Neural-network predictions.

- Bi (space group C2/m), dilute Cu solute: ML-r2SCAN+rVV10 heat of solution from its element 1.1 eV
- rhombohedral Sr3CaSi10Ge2(0001) (space group R32): ML-r2SCAN meta-GGA surface energy 0.8 J/m2
- triclinic Ge8O7Te (space group P-1), Sc_Ge, in the growth that favours it most: ML-r2SCAN+rVV10 with HSE06 band edges (remark: further charges may be stable) formation energy with Fermi level in mid gap 2.2 eV
- Sc3VO7 (space group P-1), (001) surface, from the bulk band edges: ML-HSE06 hybrid DFT ionization energy 7.6 eV
- monoclinic BiCu2O3(10-1) (space group P2_1/m): ML-RPBE adsorption energy of N by RPBE 2.2 eV
- rhombohedral Y2HfFe9 (space group R-3m): ML-r2SCAN meta-GGA plasma frequency 3.0 eV
- Hf2Ga/InAlAs2(001) Schottky junction: ML-r2SCAN meta-GGA interface energy 0.1 J/m²
- glassy Si34.7Pb1.1O52.1N12.2: ML-r2SCAN with HSE06's shift (remark: a learned potential made the glass; this method failed a lab check) predicted Tauc gap 5.3 eV
- orthorhombic Sn2IrO6 (space group Pmn2_1): ML-r2SCAN+rVV10 bulk modulus 229 GPa
- monoclinic Al3Te5 (space group P2_1/c): ML-r2SCAN+D4 bulk modulus 18 GPa
- cubic Cu3TaSe4(110) with a cubic BaSnO3(100) overlayer: ML-r2SCAN+rVV10 with HSE06 band edges valence offset (film less substrate) -1.7 eV
- glassy Si25.7Y13.8O36.9N23.6: ML-r2SCAN with HSE06's shift (remark: a learned potential made the glass; this method failed a lab check) predicted Tauc gap 4.7 eV